Surrogate-model predictions (not first-principles results).

ML-DFT-r2SCAN run on Ti2Y2Si2N (space group I4/mmm, No. 139), (0 0 1)-oriented surface finished: surface energy = 0.98 J/m2
ML-r2SCAN with hybrid band edges run on interface between a-Mg0.8Er0.2O1.1 and 4H-SiC (remark: a learned potential made the glass; this method failed a lab check; 4f levels left out) finished: electron barrier = -0.13 eV
ML-r2SCAN+rVV10 run on Bi5Pt2 (space group C2/c, No. 15), (1 0 0)-oriented surface finished: work function = 4.21 eV
ML-DFT-HSE06 run on Ca3HgOSb2 (space group Cm) finished: electronic permittivity = 10.1
ML-DFT-r2SCAN run on HfOS (space group P4/nmm) finished: mean electron mass = 0.39 m_e
ML-DFT-HSE06 run on HfInS (space group C2/m) finished: predicted band gap = 0.00 eV
ML-r2SCAN+rVV10 run on Sb (space group R-3m, No. 166), dilute-limit Sn incorporation finished: heat of solution from its element = 0.05 eV
ML-DFT-r2SCAN run on Ti2ScLiO6 (space group R3, No. 146) (remark: without LO-TO splitting) finished: top optical phonon = 748 cm-1
ML-r2SCAN+rVV10 run on AlInSiIrSe6 (space group P-1, No. 2) finished: mean electron mass = 1.17 m_e
ML-DFT-HSE06 run on InTl2NaI4 (space group P2/m, No. 10) finished: predicted band gap = 1.95 eV
ML-r2SCAN+rVV10 run on Sn(100) on PtSi(111) (MnP structure) (remark: this method failed a lab check) finished: work of separation = 1.62 J/m²
ML-r2SCAN+rVV10 with HSE06 band edges run on P63mc AlN(10-10) on Fd-3m Ge(100) finished: valence offset (film less substrate) = -3.04 eV
ML-r2SCAN+rVV10 run on C13H17NO4Se (space group P2_1, No. 4) finished: mean electron mass = 6.6 m_e
ML-DFT-r2SCAN run on Al0.81Ba0.19Ox glass (remark: a learned potential made the glass) finished: static dielectric constant = 9.5
ML-r2SCAN with HSE06's shift run on amorphous Sn49Ni38Si13 oxide (remark: a learned potential made the glass; this method failed a lab check) finished: predicted Tauc gap = 2.80 eV
ML-DFT-r2SCAN run on GaAu5Fe (space group P4/mmm, No. 123) finished: bulk modulus = 133 GPa
ML-r2SCAN+rVV10 run on zinc oxide (11−20) with a vanadium(110) overlayer (remark: this method failed a lab check) finished: work of separation = 3.03 J/m²
ML-DFT-r2SCAN run on Hg3PtCs (space group Pm-3m, No. 221) finished: energy of formation = -0.23 eV/atom
ML-r2SCAN+U run on MgMn4Zn3Bi4O24 (space group P-31c) finished: plasma frequency = 1.06 eV
ML-r2SCAN+rVV10 with HSE06 band edges run on ceria(111) (Fm-3m) with a lanthanum bismuthide (100) (Fm-3m) overlayer (remark: this method failed a lab check) finished: electron barrier = 0.71 eV
ML-r2SCAN+rVV10 run on NaCuUSe3 (space group Cmcm) (remark: without LO-TO splitting) finished: top optical phonon = 213 cm-1
ML-r2SCAN+rVV10 run on monolayer phosphorene on Ru(0001) finished: unrelaxed work of separation = 3.80 J/m²
ML-r2SCAN+rVV10 run on amorphous Al45Si38Y12B5 oxynitride with 35% N (remark: a learned potential made the glass) finished: density = 3.24 g/cm³
ML-DFT-r2SCAN run on Zr2La2O7 (space group Fd-3m, No. 227) (remark: without LO-TO splitting) finished: top optical phonon = 735 cm-1